# Machine-learning estimates for known or invented materials (not simulated directly)

With ML-r2SCAN+rVV10, we obtain for the interface between Re(0001) and ZnO(112̄0) (remark: this method failed a lab check) an interfacial cleavage energy of 1.87 J/m².

Calculations on the interface between Na(110) and ZrSi₂(001) with ML-r2SCAN+rVV10 (remark: this method failed a lab check) yield an interfacial cleavage energy of 1.16 J/m².

Calculations on the interface between CuPd(110) and MgSiN₂(100) with ML-r2SCAN+rVV10 (remark: this method failed a lab check) yield an interfacial cleavage energy of 2.16 J/m².

With ML-r2SCAN+rVV10, we obtain for AgMg(110) on C-ended Ti3AlC(001) (antiperovskite structure) (remark: this method failed a lab check) an interfacial cleavage energy of 2.11 J/m².

With ML-r2SCAN+rVV10, we obtain for the interface between Pt(111) and VC(001) (remark: this method failed a lab check) an interfacial cleavage energy of 2.98 J/m².

With ML-r2SCAN+rVV10, we obtain for Na(110) on Hf-ended SrHfO3(010) (orthorhombic perovskite structure) (remark: this method failed a lab check) an interfacial cleavage energy of 0.81 J/m².

Calculations on the interface between Co(0001) and ZnAl₂O₄(001) with ML-r2SCAN+rVV10 (remark: this method failed a lab check) yield an interfacial cleavage energy of 1.07 J/m².

With ML-r2SCAN+rVV10, we obtain for the interface between CuPd(110) and NiSi(011) (remark: this method failed a lab check) an interfacial cleavage energy of 3.50 J/m².

Calculations on the interface between Na(110) and LaOBr(001) with ML-r2SCAN+rVV10 (remark: this method failed a lab check) yield an interfacial cleavage energy of 0.20 J/m².

Calculations on the interface between Tl(0001) and VN(110) with ML-r2SCAN+rVV10 (remark: this method failed a lab check) yield an interfacial cleavage energy of 1.46 J/m².

With ML-r2SCAN+rVV10, we obtain for the interface between Ir(001) and Ti₂N(101) (remark: this method failed a lab check) an interfacial cleavage energy of 4.89 J/m².

Calculations on the interface between Tl(0001) and Ti-terminated Ti₂SC(0001) with ML-r2SCAN+rVV10 (remark: this method failed a lab check) yield an interfacial cleavage energy of 2.44 J/m².

Calculations on the interface between Rh(001) and C49-structured TiSi₂(111) with ML-r2SCAN+rVV10 (remark: this method failed a lab check) yield an interfacial cleavage energy of 5.02 J/m².

Calculations on the interface between Cu₃Au(111) and CaMoO₄(001) with ML-r2SCAN+rVV10 (remark: this method failed a lab check) yield an interfacial cleavage energy of 0.53 J/m².

With ML-r2SCAN+rVV10, we obtain for the interface between TiN(001) and Al-terminated Ti₂AlC(0001) (remark: this method failed a lab check) an interfacial cleavage energy of 1.45 J/m².

With ML-r2SCAN+rVV10, we obtain for the interface between Re(0001) and Ti₂N(101) (remark: this method failed a lab check) an interfacial cleavage energy of 3.71 J/m².

With ML-r2SCAN+rVV10, we obtain for Pb(111) on TiO2(101) (anatase structure) (remark: this method failed a lab check) an interfacial cleavage energy of 0.44 J/m².

Calculations on the interface between Os(0001) and rutile-structured SiO₂(100) with ML-r2SCAN+rVV10 (remark: this method failed a lab check) yield an interfacial cleavage energy of 0.45 J/m².

Calculations on Ti(0001) on MgSiN2(100) (β-NaFeO2 structure) with ML-r2SCAN+rVV10 (remark: this method failed a lab check) yield an interfacial cleavage energy of 3.39 J/m².

With ML-r2SCAN+rVV10, we obtain for the interface between Ag(001) and LiF(110) (remark: this method failed a lab check) an interfacial cleavage energy of 0.48 J/m².

Calculations on the interface between Ga(010) and NbB(111) with ML-r2SCAN+rVV10 (remark: this method failed a lab check) yield an interfacial cleavage energy of 2.85 J/m².

Calculations on the interface between Fe(110) and Ta-terminated Ta₂AlC(0001) with ML-r2SCAN+rVV10 (remark: this method failed a lab check) yield an interfacial cleavage energy of 5.27 J/m².

With ML-r2SCAN+rVV10, we obtain for the interface between W(110) and Nb₂C(011̄1) (remark: this method failed a lab check) an interfacial cleavage energy of 4.77 J/m².

With ML-r2SCAN+rVV10, we obtain for Cd(0001) on TaSi2(0001) (C40 structure) (remark: this method failed a lab check) an interfacial cleavage energy of 1.76 J/m².